These calculated values have been blurred a little, so none is exact

zircon-type ZrSiO$_4$, La-N pair (La$_{\mathrm{Zr}}$–N$_{\mathrm{O}}$) / approximate HSE06 / E$_b$ ((La$_{\mathrm{Zr}}$–N$_{\mathrm{O}}$)$^{1+}$ formed from La$_{\mathrm{Zr}}^{1-}$ + N$_{\mathrm{O}}^{2+}$, positive means attraction) 0.37 eV
4H-SiC [P63mc], Mg on Si's site next to Sc on Si's site / approximate HSE06 / E$_b$ ((Mg$_{\mathrm{Si}}$–Sc$_{\mathrm{Si}}$)$^{3-}$ formed from Mg$_{\mathrm{Si}}^{2-}$ + Sc$_{\mathrm{Si}}^{1-}$, positive means attraction) -0.82 eV
rutile SnO2 [P42/mnm], Ga on Sn's site next to Ta on Sn's site / approximate HSE06 / E$_b$ ((Ga$_{\mathrm{Sn}}$–Ta$_{\mathrm{Sn}}$)$^{1+}$ formed from Ga$_{\mathrm{Sn}}^{0}$ + Ta$_{\mathrm{Sn}}^{1+}$, positive means attraction) 0.16 eV
β-Ga$_2$O$_3$, Ca-vacancy pair (Ca$_{\mathrm{Ga}}$–V$_{\mathrm{O}}$) / approximate HSE06 / E$_b$ ((Ca$_{\mathrm{Ga}}$–V$_{\mathrm{O}}$)$^{2+}$ formed from Ca$_{\mathrm{Ga}}^{0}$ + V$_{\mathrm{O}}^{2+}$, positive means attraction) 0.91 eV
anatase TiO2 [I41/amd], Al on Ti's site next to Mg on Ti's site / approximate HSE06 (remark: the host may rearrange around Al_Ti–Mg_Ti(+1); a lower state of Al_Ti–Mg_Ti(+1) may be missing; the host may rearrange around Mg_Ti(+1)) / E$_b$ ((Al$_{\mathrm{Ti}}$–Mg$_{\mathrm{Ti}}$)$^{1+}$ formed from Al$_{\mathrm{Ti}}^{0}$ + Mg$_{\mathrm{Ti}}^{1+}$, positive means attraction) 1.76 eV
monoclinic HfO2 [P21/c], Mg on Hf's site next to S on O's site / approximate HSE06 / E$_b$ ((Mg$_{\mathrm{Hf}}$–S$_{\mathrm{O}}$)$^{0}$ formed from Mg$_{\mathrm{Hf}}^{2-}$ + S$_{\mathrm{O}}^{2+}$, positive means attraction) 2.43 eV
zinc oxide (ZnO), Na-vacancy pair (Na$_{\mathrm{Zn}}$–V$_{\mathrm{Zn}}$) / approximate HSE06 (remark: the host may rearrange around Na_Zn–v_Zn(0); a level of Na_Zn may be missing) / E$_b$ (neutral pair from neutral constituents, positive means attraction) 1.63 eV
α-Al2O3 [R-3c], interstitial O next to interstitial O / approximate HSE06 / E$_b$ ((O$_{\mathrm{i}}$–O$_{\mathrm{i}}$)$^{2-}$ formed from O$_{\mathrm{i}}^{2-}$ + O$_{\mathrm{i}}^{0}$, positive means attraction) 1.42 eV
HfZrO4 [Pc], W on Hf's site next to Y on Zr's site, an ordered alloy / approximate HSE06 / E$_b$ ((W$_{\mathrm{Hf}}$–Y$_{\mathrm{Zr}}$)$^{1+}$ formed from W$_{\mathrm{Hf}}^{2+}$ + Y$_{\mathrm{Zr}}^{1-}$, positive means attraction) 0.7 eV
2H-MoS$_2$, sulfur divacancy (V$_{\mathrm{S}}$–V$_{\mathrm{S}}$) / approximate HSE06 / E$_b$ (Fermi level at the valence band maximum, positive means attraction) 0.03 eV
gallium arsenide (GaAs), Se-vacancy pair (Se$_{\mathrm{As}}$–V$_{\mathrm{As}}$) / approximate HSE06 (remark: Se_As–v_As(-2) can rearrange into a lower defect; Se_As–v_As can rearrange into a lower defect; v_As can rearrange into a lower defect) / E$_b$ (Fermi level at the conduction band minimum, positive means attraction) 0.91 eV
gallium antimonide (GaSb), Si-Te pair (Si$_{\mathrm{Sb}}$–Te$_{\mathrm{Sb}}$) / approximate HSE06 / E$_b$ ((Si$_{\mathrm{Sb}}$–Te$_{\mathrm{Sb}}$)$^{0}$ formed from Si$_{\mathrm{Sb}}^{1-}$ + Te$_{\mathrm{Sb}}^{1+}$, positive means attraction) 0.4 eV
cubic diamond (C), B-Ge pair (B$_{\mathrm{C}}$–Ge$_{\mathrm{C}}$) / approximate HSE06 / E$_b$ (neutral pair from neutral constituents, positive means attraction) 0.49 eV
monoclinic ZrO$_2$ [P2$_1$/c, No. 14], C-Ge pair (C$_{\mathrm{O}}$–Ge$_{\mathrm{Zr}}$) / approximate HSE06 (remark: the host may rearrange around C_O–Ge_Zr(+6); C_O–Ge_Zr(+6) may not be converged; C_O(+6) may not be converged) / E$_b$ ((C$_{\mathrm{O}}$–Ge$_{\mathrm{Zr}}$)$^{6+}$ formed from C$_{\mathrm{O}}^{6+}$ + Ge$_{\mathrm{Zr}}^{0}$, positive means attraction) 0.74 eV
Si, Pt-S pair (Pt$_{\mathrm{Si}}$–S$_{\mathrm{Si}}$) / approximate HSE06 / E$_b$ (Fermi level in the middle of the gap, positive means attraction) 1.64 eV
gallium nitride (GaN), As-F pair (As$_{\mathrm{N}}$–F$_{\mathrm{N}}$) / approximate HSE06 / E$_b$ (Fermi level in the middle of the gap, positive means attraction) 0.39 eV